Rough figures, taken from calculations and perturbed at random.

Our approximate r2SCAN estimate of the segregation energy relative to bulk germanium for carbon substituted for germanium or silicon at the interface of Ge grown on Si(110) (impurity sheet density 0.8×10¹⁴ cm⁻²) is -0.30 eV.
This section concerns C replacing As at the interface between In0.25Ga0.75As and the GaAs(001) substrate (impurity sheet density 1.56×10¹⁴ cm⁻²), whose interface segregation energy with respect to a bulk-like site in In0.25Ga0.75As in approximate HSE06 is about 0.12 eV.
The table lists the approximate r2SCAN segregation energy relative to bulk germanium for boron substituted for germanium or silicon at the interface of Ge grown on Si(001) (impurity sheet density 1.69×10¹⁴ cm⁻²) as about 0.1 eV.
In this work, the segregation energy relative to bulk silicon for Cu as an interstitial at the interface of Si0.5Ge0.5 on Si(110) (0.6×10¹⁴ per cm²) (remark: the alloy is an ordered stand-in) at the approximate r2SCAN level is -0.03 eV.
We consider the chlorine interstitial defect at the interface formed by Si0.5Ge0.5 on the (110) face of silicon (impurity sheet density 1.19×10¹⁴ cm⁻²) (remark: the alloy is an ordered stand-in), for which the approximate HSE06 segregation energy relative to bulk silicon is about -0.17 eV.
Checked the approximate HSE06 interface segregation energy with respect to a bulk-like site in Si0.5Ge0.5 for substitutional Be on Ge or Si sites at the Si0.5Ge0.5/Si(111) interface (impurity sheet density 1.95×10¹⁴ cm⁻²) (remark: the alloy is an ordered stand-in) and got about -0.03 eV.
At the approximate r2SCAN level, the interface segregation energy with respect to a bulk-like site in Si0.5Ge0.5 for substitutional C on Ge or Si sites at the Si0.5Ge0.5/Si(001) interface (impurity sheet density 0.84×10¹⁴ cm⁻²) (remark: the alloy is an ordered stand-in) is -0.1 eV.
Evaluating the interface segregation energy with respect to a bulk-like site in In0.25Ga0.75N for Fe in place of Ga or In at the interface of In0.25Ga0.75N on GaN(0001) (2.85×10¹⁴ per cm²) (remark: a nearly equal site gives another shift) with approximate r2SCAN gives about -0.05 eV.
The short answer is that the approximate HSE06 segregation energy relative to bulk silicon for GaP on Si(001) with Tl incorporated on Si sites at the interface (impurity sheet density 1.69×10¹⁴ cm⁻²) is about -0.66 eV.
In approximate r2SCAN, the interface segregation energy with respect to a bulk-like site in GaAs associated with the Fe-on-Al or Fe-on-Ga substitutional defect at the interface of Al0.25Ga0.75As on (001) GaAs (impurity sheet density 1.56×10¹⁴ cm⁻²) is about 0.02 eV.
The approximate HSE06 functional places the interface segregation energy with respect to a bulk-like site in Si0.25Ge0.75 for the Cl interstitial at the interface between the Ge layer and the underlying Si0.25Ge0.75(001) (impurity sheet density 1.59×10¹⁴ cm⁻²) (remark: another sort of site lies lower; the alloy is an ordered stand-in) at 0.01 eV.
For reference, the approximate HSE06 segregation energy relative to bulk germanium for the oxygen interstitial defect at the interface formed by GaAs on the (110) face of germanium (impurity sheet density 1.46×10¹⁴ cm⁻²) is about -0.3 eV.
Approximate r2SCAN interface segregation energy with respect to a bulk-like site in In0.5Al0.5As for Fe replacing Al, Ga or In at the interface of In0.5Al0.5As grown on (001) In0.5Ga0.5As (impurity sheet density 1.44×10¹⁴ cm⁻²): about -0.1 eV.
Approximate r2SCAN | Al in place of Ga or In at the interface of In0.25Ga0.75As on GaAs(001) (0.78×10¹⁴ per cm²) | interface segregation energy with respect to a bulk-like site in In0.25Ga0.75As | 0.08 eV
Approximate r2SCAN predicts the segregation energy relative to bulk germanium for Se_Ge or Se_Si at the Si0.5Ge0.5/Ge(001) heterointerface (impurity sheet density 0.78×10¹⁴ cm⁻²) (remark: the alloy is an ordered stand-in) to be about 0.0 eV.
Modelling the lithium interstitial defect at the interface formed by GaAs on the (001) face of germanium (impurity sheet density 0.78×10¹⁴ cm⁻²) with approximate r2SCAN, one finds that the interface segregation energy with respect to a bulk-like site in GaAs is -0.29 eV.
For substitutional Tl on Ge or Si sites at the Si0.5Ge0.5/Si(110) interface (impurity sheet density 1.19×10¹⁴ cm⁻²) (remark: the alloy is an ordered stand-in), the approximate HSE06 interface segregation energy with respect to a bulk-like site in Si0.5Ge0.5 is 0.0 eV.
With the approximate r2SCAN functional, the interface segregation energy with respect to a bulk-like site in Al0.5Ga0.5As for the Si-on-Al or Si-on-Ga substitutional defect at the interface of Al0.5Ga0.5As on (001) GaAs (impurity sheet density 1.56×10¹⁴ cm⁻²) works out to 0.0 eV.
